Machine-learning estimates for materials that may not exist (not simulated directly).

With ML-r2SCAN, we obtain for a neutral Se vacancy (V_Se) in thallium gadolinium selenide (TlGdSe2) (P6_3/mmc, #194) (Se-rich) a formation energy of 4.28 eV.

With ML-r²SCAN+rVV10, we obtain for a neutral Al vacancy (V_Al) in sodium aluminum selenide (Na4AlSe3) (C2/m, #12) (Al-rich) a formation energy of 2.48 eV.

Calculations on a neutral O vacancy in Sc2PdO4 (Cmce) (O-rich) with ML-r2SCAN yield a formation energy of 2.88 eV.

With ML-r²SCAN+rVV10, we obtain for a neutral Sc vacancy (V_Sc) in ArSc2GeSe2S5 (P-1, #2) (Sc-rich) a formation energy of 7.78 eV.